Surrogate-model predictions

* SiC, O in interstitial configuration in charge state +2, 4H: surrogate HSE06 rate-limiting migration barrier 3.25 eV